Estimates for ideal, clean interfaces

an orthorhombic TiGe2 (010)/rhombohedral MoS2 (0001) stack was studied in estimated r2SCAN+rVV10 (remark: this method failed a lab check: work of separation), where its work of separation equals 0.39 J/m^2.

a cubic PdSb2 (110)/cubic HfMo2 (110) stack was studied in estimated r2SCAN+rVV10, where its work of separation equals 3.55 J/m^2.

Within estimated r2SCAN+rVV10, a cubic Ti3AlN (110)/tetragonal Pb2ZrTiO6 (100) [perovskite (110)] stack (remark: this method failed a lab check: work of separation) is found to have a work of separation of 3.26 J/m^2.

a hexagonal Sm (0001)/trigonal IrGe4 (0001) stack was studied in estimated r2SCAN+rVV10, where its work of separation equals 3.34 J/m^2.

a tetragonal Sn (110)/cubic PdSb2 (111) stack was studied in estimated r2SCAN+rVV10, where its work of separation equals 2.02 J/m^2.

a tetragonal FeNi (001)/cubic K (111) stack was studied in estimated r2SCAN+rVV10, where its work of separation equals 0.92 J/m^2.

a hexagonal SrPd5 (10-10)/SiC (100) [F-43m] stack was studied in estimated r2SCAN+rVV10 (remark: this method failed a lab check: work of separation), where its work of separation equals 4.77 J/m^2.

Within estimated r2SCAN+rVV10, a monoclinic ZrTe3 (001)/rhombohedral GaF3 (10-14) stack (remark: this method failed a lab check: work of separation) is found to have a work of separation of 0.38 J/m^2.